Calculated results with some random noise added

{"formula": "elemental silicon (Si)", "case": "Ge-Au pair (GeSi–AuSi)", "xc": "approximate hybrid DFT (HSE06)", "(0/-1) CTL below the CBM [eV]": 0.36}
{"formula": "monoclinic hafnium(IV) oxide", "sg": "P21/c, no. 14", "case": "La-Al pair (LaHf–AlHf)", "xc": "approximate hybrid DFT (HSE06)", "remark": "the host may rearrange around Al_Hf–La_Hf(0)", "(0/-2) CTL below the CBM [eV]": 3.67}